{"formula": "Na2Ti5Mo3O20", "sg": "Pnc2", "case": "(015) surface", "xc": "ML-r2SCAN meta-GGA", "surface energy per unit area [J/m2]": 0.78}
{"formula": "ScCoGa4", "sg": "Cmcm", "case": "(130) surface", "xc": "ML-r2SCAN meta-GGA", "surface energy per unit area [J/m2]": 1.23}
{"formula": "ordered BaTe₀.₅Se₀.₅(121)", "sg": "P2₁", "xc": "ML-r2SCAN+rVV10", "surface energy per unit area [J/m2]": 0.46}
{"formula": "Hf2InB2", "sg": "Cmmm", "case": "(151) surface", "xc": "ML-r2SCAN meta-GGA", "surface energy per unit area [J/m2]": 2.05}